# ML estimates

We ran ML-r²SCAN+rVV10 on the anti-rutile-type Ti2N(110)–Au(111) interface (remark: this method failed a lab check) and found that its separation work is 3.36 J/m^2. We ran ML-r²SCAN+rVV10 on the Zr-terminated 211 MAX-type Zr2SnC(0001)–Pd(111) interface (remark: this method failed a lab check) and found that its separation work is 5.37 J/m^2. We ran ML-r²SCAN+rVV10 on Ir(111) on B-ended HfB2(0001) (aluminium diboride structure) (remark: this method failed a lab check) and found that its separation work is 4.85 J/m^2. We ran ML-r²SCAN+rVV10 on Zn(0001) on Ga-ended Ti2GaC(0001) (211 MAX structure) (remark: this method failed a lab check) and found that its separation work is 1.66 J/m^2. When the rutile-type RuO2(101)–Cu(111) interface is calculated with ML-r²SCAN+rVV10 (remark: this method failed a lab check), the separation work is 1.97 J/m^2. We ran ML-r²SCAN+rVV10 on the HfO2(111) (baddeleyite type)–Pd(001) interface (remark: this method failed a lab check) and found that its separation work is 1.33 J/m^2. We ran ML-r²SCAN+rVV10 on the SiO2(111) (α-cristobalite type)–V(110) interface (remark: this method failed a lab check) and found that its separation work is 1.79 J/m^2. When In(101) on LiTaO3(11−20) (lithium niobate structure) is calculated with ML-r²SCAN+rVV10 (remark: this method failed a lab check), the separation work is 0.53 J/m^2. We ran ML-r²SCAN+rVV10 on the zircon-type YVO4(110)–Ir(001) interface (remark: this method failed a lab check) and found that its separation work is 1.28 J/m^2. When Tl(0001) on HfN(110) (rock salt structure) is calculated with ML-r²SCAN+rVV10 (remark: this method failed a lab check), the separation work is 1.76 J/m^2. We ran ML-r²SCAN+rVV10 on the ThH2-type Pt2Si(112)–Rh(111) interface (remark: this method failed a lab check) and found that its separation work is 3.86 J/m^2. We ran ML-r²SCAN+rVV10 on the Ti-terminated aluminium diboride-type TiB2(0001)–Be(0001) interface (remark: this method failed a lab check) and found that its separation work is 4.66 J/m^2.